Surrogate-model predictions

[estimated HSE06] 4H-SiC (P63mc), S on Si's site next to Sc on Si's site: binding energy (positive if they attract) (S_Si(0) + Sc_Si(-1) → S_Si–Sc_Si(-1)) = 0.46 eV
[ML-estimated r²SCAN] corundum Al2O3, diffusion of oxygen-site arsenic via oxygen vacancies, -1 charge state: migration barrier = 4.74 eV
[ML-predicted HSE06] InGaZnO4 (P2/m, no. 10), zinc–zinc complex (Zn_Ga–Zn_In), modeled as an ordered alloy: binding energy (positive if they attract) (Fermi level at mid-gap) = -0.27 eV
[surrogate r²SCAN] HfO2 (P21/c), Te migration by the interstitial mechanism, monoclinic, charge -2: migration barrier = 1.93 eV
[ML-HSE06] hexagonal GaN, vacancy–lithium complex (V_N–Li_i) (remark: shallow levels aren't counted): transition level above valence band (+1/0) = 2.41 eV
[ML-predicted HSE06] bixbyite In2O3, calcium–fluorine complex (Ca_In–F_O) (remark: shallow levels aren't counted): transition level above valence band (+1/0) = 0.33 eV
[surrogate HSE06] low quartz (SiO2), vacancy–sodium complex (V_Si–Na_i): binding energy (positive if they attract) (v_Si(-3) + Na_i(+1) → v_Si–Na_i(-2)) = 4.91 eV
[ML-predicted HSE06] 2H-AlN, phosphorus–phosphorus complex (P_Al–P_Al) (remark: shallow levels aren't counted): transition level above valence band (0/-2) = 4.91 eV